# A fitted model's guesses for materials that may not exist

formula & theory & remark & electron barrier [eV] \\
\hline
Fm-3m Rh(111) on Cmcm CaSO4(001) & ML-r²SCAN+rVV10 with HSE06 band edges & this method failed a lab check & 4.14 \\